A fitted model's guesses for real and hypothetical materials (not first-principles results)

1. AlP(001) with a ZrCr2 overlayer: ML-DFT (r2SCAN) interfacial energy σ 0.1 J m⁻²
2. Ge(110) with a TiCr2 overlayer: ML-DFT (r2SCAN) interfacial energy σ 0.3 J m⁻²
3. BP(110) with a ScSi overlayer: ML-DFT (r2SCAN) interfacial energy σ 0.6 J m⁻²
4. Hf5Ge3 on β-Ga2O3(-201): ML-DFT (r2SCAN) interfacial energy σ -3.1 J m⁻²
5. β-Ga2O3(100) with a ScB12 overlayer: ML-DFT (r2SCAN) interfacial energy σ -0.8 J m⁻²
6. Ho on AlGaN2(0001): ML-DFT (r2SCAN) interfacial energy σ -2.1 J m⁻²
7. 6H-SiC(0001) with a Ta3Sn overlayer: ML-DFT (r2SCAN) interfacial energy σ 1.6 J m⁻²
8. AlGaAs2(001) with a CoSn2 overlayer: ML-DFT (r2SCAN) interfacial energy σ 0.7 J m⁻²
9. 4H-SiC(000-1) with a Ti3Au overlayer: ML-DFT (r2SCAN) interfacial energy σ 1.2 J m⁻²
10. Ga2AsSb(001) with a Ni2B overlayer: ML-DFT (r2SCAN) interfacial energy σ 1.1 J m⁻²
11. AlGaN2(10-10) with a Pt7Cu overlayer: ML-DFT (r2SCAN) interfacial energy σ 1.5 J m⁻²
12. InAlAs2(001) with an YPb3 overlayer: ML-DFT (r2SCAN) interfacial energy σ -0.1 J m⁻²
13. c-BN(001) with a Nb3Sn overlayer: ML-DFT (r2SCAN) interfacial energy σ 3.5 J m⁻²
14. CdS(10-10) with an YTe overlayer: ML-DFT (r2SCAN) interfacial energy σ -1.4 J m⁻²
15. ZnO(0001) with a Cu2Sb overlayer: ML-DFT (r2SCAN) interfacial energy σ 0.9 J m⁻²
16. CdSe(000-1) with a TaGe2 overlayer: ML-DFT (r2SCAN) interfacial energy σ 1.1 J m⁻²
17. ZnTe(001) with a Cr3Ge overlayer: ML-DFT (r2SCAN) interfacial energy σ 1.8 J m⁻²
18. YIr on SiGe(001): ML-DFT (r2SCAN) interfacial energy σ -0.1 J m⁻²
19. ZnTe(001) with a CoSi overlayer: ML-DFT (r2SCAN) interfacial energy σ 1.9 J m⁻²
20. AlSb(110) with a Mo2C overlayer: ML-DFT (r2SCAN) interfacial energy σ 1.4 J m⁻²
21. 4H-SiC(0001) with a CaGe overlayer: ML-DFT (r2SCAN) interfacial energy σ 1.9 J m⁻²
22. CuSe2 on F-terminated diamond(110): ML-DFT (r2SCAN) interfacial energy σ -4.0 J m⁻²
23. AlGaN2(0001) with a TiGe2 overlayer: ML-DFT (r2SCAN) interfacial energy σ 1.1 J m⁻²
24. InAlP2(001) with a NiSb overlayer: ML-DFT (r2SCAN) interfacial energy σ 0.9 J m⁻²
25. GaAs(001) with a CoGa overlayer: ML-DFT (r2SCAN) interfacial energy σ 1.0 J m⁻²
26. GaAs(001) with a ZrAs overlayer: ML-DFT (r2SCAN) interfacial energy σ 0.9 J m⁻²
27. InAs(110) with a CoSi overlayer: ML-DFT (r2SCAN) interfacial energy σ 1.7 J m⁻²
28. InGaAs2(001) with a TiFe overlayer: ML-DFT (r2SCAN) interfacial energy σ 0.6 J m⁻²
29. BeCu on GaSb(001): ML-DFT (r2SCAN) interfacial energy σ 1.2 J m⁻²
30. GaAs(001) with a Mo3Ge overlayer: ML-DFT (r2SCAN) interfacial energy σ 1.4 J m⁻²
31. CdSe(000-1) with a Sc3RuC4 overlayer: ML-DFT (r2SCAN) interfacial energy σ -1.2 J m⁻²
32. GaAs(110) with a Pt3Sn overlayer: ML-DFT (r2SCAN) interfacial energy σ 0.3 J m⁻²